BaLa3Ga5As8 (Cmc21), C on As's site | ML-DFT-HSE06 (remark: further charges may be stable) | (0/-1) defect level above the top of the valence band 0.0 eV
Cd₃HgTe₄ (P4̄3m, No. 215), substitutional lithium on the mercury site (Li_Hg) | ML-r2SCAN+rVV10 with HSE06 band edges (remark: further charges may be stable) | (0/-1) defect level above the top of the valence band 0.0 eV
InSbTe₄ (P2₁/c, No. 14), indium-on-antimony antisite defect (In_Sb) | ML-DD-RSH-CAM (remark: further charges may be stable) | (0/-1) defect level above the top of the valence band 0.5 eV
MgZnTeSe (R3m), N on Te's site | ML-DFT-HSE06 (remark: further charges may be stable) | (0/-1) defect level above the top of the valence band 0.1 eV
BaMg₃C₄O₁₂ (R32, No. 155), substitutional nickel on the magnesium site (Ni_Mg) | ML-r2SCAN with HSE06 band edges (remark: further charges may be stable) | (0/-1) defect level above the top of the valence band 5.1 eV
Sc2Ge2O7 (C2/m), interstitial O | ML-DD-RSH-CAM (remark: further charges may be stable) | (0/-1) defect level above the top of the valence band 4.3 eV
LaCuSrOSe₂ (P2₁/m, No. 11), substitutional lithium on the strontium site (Li_Sr) | ML-r2SCAN with HSE06 band edges (remark: further charges may be stable) | (0/-1) defect level above the top of the valence band 0.2 eV
Y3CrSe6 (Pnnm), Y vacancy | ML-DFT-HSE06 (remark: further charges may be stable) | (0/-1) defect level above the top of the valence band 0.1 eV
zinc silicon arsenide (I4̄2d, No. 122), native arsenic interstitial (Asᵢ) | ML-DFT-HSE06 (remark: further charges may be stable) | (0/-1) defect level above the top of the valence band 1.1 eV
RbCeSnSe4 (P4/nbm), V on Sn's site | ML-r2SCAN+rVV10 with HSE06 band edges (remark: further charges may be stable) | (0/-1) defect level above the top of the valence band 1.6 eV
beta-thallium tellurite, substitutional fluorine on the tellurium site (F_Te) | ML-r2SCAN+rVV10 with HSE06 band edges (remark: further charges may be stable) | (0/-1) defect level above the top of the valence band 1.2 eV
silver aluminum sulfide (P4̄m2, No. 115), native aluminum interstitial (Alᵢ) | ML-r2SCAN with HSE06 band edges (remark: further charges may be stable) | (0/-1) defect level above the top of the valence band 2.4 eV
AlInP₂ (I4̄2d, No. 122), substitutional magnesium on the indium site (Mg_In) | ML-r2SCAN with HSE06 band edges (remark: further charges may be stable) | (0/-1) defect level above the top of the valence band 0.1 eV
Sc₂MgGe₂O₈ (P2₁/c, No. 14), scandium-on-germanium antisite defect (Sc_Ge) | ML-DFT-HSE06 (remark: further charges may be stable) | (0/-1) defect level above the top of the valence band 1.3 eV
Cu₃La₃As₄ (I4̄3d, No. 220), substitutional tin on the arsenic site (Sn_As) | ML-r2SCAN+rVV10 with HSE06 band edges (remark: further charges may be stable) | (0/-1) defect level above the top of the valence band 0.1 eV
Tl₂SrBaP₂O₁₀ (Cmc2₁, No. 36), native thallium interstitial (Tlᵢ) | ML-DFT-HSE06 (remark: further charges may be stable) | (0/-1) defect level above the top of the valence band 2.9 eV
IrAl₃O₆ (R3̄, No. 148), native aluminum interstitial (Alᵢ) | ML-r2SCAN with HSE06 band edges (remark: further charges may be stable) | (0/-1) defect level above the top of the valence band 3.0 eV
ZnCr₂Ge₂BiS₇ (Cc, No. 9), bismuth vacancy (V_Bi) | ML-DFT-HSE06 (remark: further charges may be stable) | (0/-1) defect level above the top of the valence band 0.3 eV
Ge3SiO8 (P3221), N on Ge's site | ML-DFT-HSE06 (remark: further charges may be stable) | (0/-1) defect level above the top of the valence band 3.6 eV
BeP2 (C2/c), Si on P's site | ML-DD-RSH-CAM (remark: further charges may be stable) | (0/-1) defect level above the top of the valence band 0.6 eV
gallium tantalate (P2/c, No. 13), substitutional molybdenum on the tantalum site (Mo_Ta) | ML-DD-RSH-CAM (remark: further charges may be stable) | (0/-1) defect level above the top of the valence band 4.3 eV
NaAsO3NH3 (P63), Na vacancy | ML-r2SCAN with HSE06 band edges (remark: further charges may be stable) | (0/-1) defect level above the top of the valence band 1.8 eV
titanium dioxide (Pbcn, No. 60), substitutional gallium on the titanium site (Ga_Ti) | ML-r2SCAN with HSE06 band edges (remark: further charges may be stable) | (0/-1) defect level above the top of the valence band 0.7 eV
AlInCu₂Te₄ (I4̄2m, No. 121), substitutional hafnium on the aluminum site (Hf_Al) | ML-r2SCAN+rVV10 with HSE06 band edges (remark: further charges may be stable) | (0/-1) defect level above the top of the valence band 1.2 eV